A machine-learned model estimated all of the following values to approximate the stated functional; they are not calculations or measurements. Some random noise has been added.

Applied to Ag on W's site next to interstitial H in 2H-WSe2 (P63/mmc), ML-estimated HSE06 gives the binding energy of the complex (neutral pair from neutral constituents, positive if bound) as 1.2 eV.
The ML-estimated HSE06 data give the pair binding energy (neutral pair from neutral constituents, positive if bound) for the Te_{Se}-Ta_{i} associate in 2H-WSe2 as about 0.48 eV.
Checked the ML-estimated HSE06 pair binding energy (positive means attraction) for neutral pair from neutral constituents for the F_Ge–Na_Ge center in germanium and got 3.1 eV.
In the ML-estimated HSE06 description of Al on Si's site next to Cu on Si's site in diamond cubic Si (Fd-3m), the binding energy (positive if they attract) (between neutral defects) is about 0.7 eV.
The ML-estimated HSE06 binding energy Eb (isolated defects minus complex) for neutral pair from neutral constituents for Co on Si's site next to interstitial F in zinc-blende SiGe (F-43m, an ordered alloy) is 0.97 eV.
Next is Rh (111) on delafossite-structured PtCoO$_{2}$ (01$\bar{1}$2) with 2.9 atoms/nm² of carbon between them (remark: not checked against measurements), where ML-estimated r2SCAN puts the relaxed work of separation (cost per unit area of detaching the film, with the impurity on the more favourable face) at about 1.99 J m⁻².
Evaluating the sequential binding energy (energy with which the preformed neutral cluster holds one further neutral interstitial) for chlorine at an interstitial site trapped by the dopant-decorated vacancy N3V in diamond-cubic Ge (Fd-3m) with ML-estimated HSE06 gives 4.2 eV.
Note that the ML-estimated HSE06 binding energy (positive if they attract) (between neutral defects) for Cd on Ca's site next to Li on Ca's site in CaF2 (Fm-3m) is 1.3 eV.
